crystal  symmetry  case  method  remark  result
P42/mnm IrO2(101) on I4/mmm KAgO(110), fit 2  -  -  ML-r2SCAN+rVV10 with HSE06 band edges  this method failed a lab check  electron injection barrier 0.96 eV
a-(BaO)0.788(Al2O3)0.212  -  -  ML-r2SCAN+rVV10  a learned potential made the glass  modulus of elasticity 51.4 GPa
Cu(111)/1L MoSe2  -  -  ML-r2SCAN+rVV10  -  unrelaxed interfacial cleavage energy 0.91 J/m2
BaLa on amorphous SiO2  -  -  ML-r²SCAN  a learned potential made the glass  work of separation with slabs frozen at the interface geometry 2.84 J/m2
As2 K2 Pd5 Y1(110) surface  I4/mmm, No. 139  -  ML-r²SCAN  -  WF 3.13 eV
F6 Hg1 La1 Na1  P3, No. 143  -  ML-r2SCAN+rVV10, without spin-orbit coupling, over all directions  -  electron band mass 0.73 mₑ
Al1 Ba1 Ga1 H2 O5  P2/c, No. 13  -  ML-r²SCAN  -  rigidity modulus 33.7 GPa
amorphous Ni62Na29Ba9 oxide  -  -  ML-r2SCAN+rVV10  a learned potential made the glass  modulus of elasticity 59 GPa
Bi1 Cs4 Mg3 S8 U1  P2/m, No. 10  -  ML-r2SCAN+rVV10  -  mh 19.0 mₑ
a-(HfO2)0.696(ZrO2)0.217(Lu2O3)0.043(Al2O3)0.043  -  -  ML-r2SCAN with HSE06's shift  a learned potential made the glass; this method failed a lab check  estimated Tauc band gap 5.36 eV
Co2 O8 Pb1 V2  I4_1cd, No. 110  -  ML-r2SCAN+U  -  mh 10.7 mₑ
In3 Ni4 P3 S2 Se6  P-4, No. 81  neutral Se vacancy (V_Se), Se-rich  ML-r2SCAN+rVV10  -  formation energy 1.93 eV
interface of Mg0.8125Cd0.1875S with Cd0.375Zn0.625S on Hg0.3125Mg0.6875S(001)  -  -  ML-HSE06 + SOC  this method failed a lab check  conduction band offset (Zn0.625Cd0.375S relative to Cd0.1875Mg0.8125S) -0.52 eV
ordered AuGa0.5Al0.5SeS  Pm, No. 6  Al vacancy (V_Al)  ML-HSE06  further charges may be stable  (0/-1) level relative to the valence band maximum 0.11 eV
Ba2CrAmO6  Fm-3m  -  ML-r2SCAN+U and HSE06  -  high-frequency dielectric constant ε∞ 5.29
La2Sn2O7(100) (Fd-3m) on Cs2S(100) (Pnma)  -  -  ML-r2SCAN+rVV10  this method failed a lab check  work of separation 1.22 J/m2